Approximate values: calculated results with some random noise added.

In the case of Mg on Cu's site next to Mg on Cu's site in Cu2O (Pn-3m) (remark: the host may rearrange around Mg_Cu–Mg_Cu(0)), the binding energy (neutral pair from neutral constituents, energy released on pairing) from approximate HSE06 is 2.12 eV.
With the approximate HSE06 functional, the binding energy (neutral pair from neutral constituents, energy released on pairing) for a pair made of Al incorporated on the Hf sublattice and In incorporated on the Hf sublattice in monoclinic HfO2 (remark: the host may rearrange around Al_Hf–In_Hf(0)) works out to 1.4 eV.
If you need the binding energy (neutral pair from neutral constituents, energy released on pairing) for a pair made of Be incorporated on the Ga sublattice and H in an interstitial position in wurtzite GaN, approximate HSE06 gives about 5.15 eV.
Estimated binding energy (neutral pair from neutral constituents, energy released on pairing) for a pair made of F in an interstitial position and F in an interstitial position in wurtzite GaN (remark: the host may rearrange around F_i–F_i(0); F_i can rearrange into a lower defect) (approximate HSE06): about 1.89 eV.
Turning to a pair made of a Zn monovacancy and H in an interstitial position in zinc-blende SeZn (F-43m, #216), the approximate HSE06 binding energy (neutral pair from neutral constituents, energy released on pairing) amounts to 2.81 eV.
Checked the approximate HSE06 binding energy (neutral pair from neutral constituents, energy released on pairing) for a pair made of F incorporated on the O sublattice and S incorporated on the O sublattice in low quartz (O2Si) (remark: the host may rearrange around F_O(0)) and got about 0.52 eV.
Evaluating the binding energy (neutral pair from neutral constituents, energy released on pairing) for a pair made of La incorporated on the Al sublattice and H in an interstitial position in alpha-Al2O3 (R-3c, #167) with approximate HSE06 gives 0.34 eV.
The binding energy (neutral pair from neutral constituents, energy released on pairing) for a pair made of C incorporated on the Ga sublattice and Cd incorporated on the Ga sublattice in alpha-GaN, according to approximate HSE06, is 3.79 eV.
The value we adopt for the approximate HSE06 binding energy (neutral pair from neutral constituents, energy released on pairing) of a pair made of F incorporated on the O sublattice and a Ge monovacancy in tetragonal GeO2 (remark: the host may rearrange around F_O–v_Ge(0); F_O–v_Ge can rearrange into a lower defect; v_Ge(0) can rearrange into a lower defect; the host may rearrange around v_Ge(0); v_Ge can rearrange into a lower defect) is about 3.72 eV.
Our approximate HSE06 estimate of the binding energy (neutral pair from neutral constituents, energy released on pairing) for a pair made of F in an interstitial position and F in an interstitial position in zinc-blende Si0.5Ge0.5 (F-43m, #216, atomically ordered alloy) (remark: F_i–F_i(0) can rearrange into a lower defect; F_i can rearrange into a lower defect) is about 1.93 eV.
The approximate HSE06 result for the binding energy (neutral pair from neutral constituents, energy released on pairing) of a pair made of C incorporated on the O sublattice and Cl incorporated on the O sublattice in β-Ga2O3 (C2/m, #12) is about 0.67 eV.
Modelling a pair made of Si incorporated on the La sublattice and Zr incorporated on the La sublattice in hexagonal La2O3 (remark: the host may rearrange around Si_La–Zr_La(0); a level of Zr_La(0) may be missing) with approximate HSE06, one finds that the binding energy (neutral pair from neutral constituents, energy released on pairing) is about 0.65 eV.
For a pair made of Be incorporated on the Ga sublattice and Be incorporated on the Ga sublattice in zinc-blende AsGa, the binding energy (neutral pair from neutral constituents, energy released on pairing) at the approximate HSE06 level of theory is -0.84 eV.
For the binding energy (neutral pair from neutral constituents, energy released on pairing) for a pair made of Al incorporated on the Ga sublattice and Zn incorporated on the Ga sublattice in wurtzite GaN, the approximate HSE06 value is -0.2 eV.
Based on approximate HSE06, the binding energy (neutral pair from neutral constituents, energy released on pairing) for a pair made of N incorporated on the O sublattice and Si incorporated on the Zn sublattice in wurtzite OZn (P6_3mc, #186) is estimated at 2.33 eV.
Using approximate HSE06, we find that the binding energy (neutral pair from neutral constituents, energy released on pairing) for a pair made of Cl incorporated on the C sublattice and Sc incorporated on the Si sublattice in 4H-CSi (P6_3mc, #186) is about 3.4 eV.
Estimated binding energy (neutral pair from neutral constituents, energy released on pairing) for Hf on Al's site next to S on N's site in wurtzite AlN (P63mc) (approximate HSE06): 1.26 eV.
Using approximate HSE06, we find that the binding energy (neutral pair from neutral constituents, energy released on pairing) for a pair made of Mg incorporated on the Ti sublattice and H in an interstitial position in rutile O2Ti (P4_2/mnm, #136) (remark: sensitive to the host's soft mode) is about 2.76 eV.
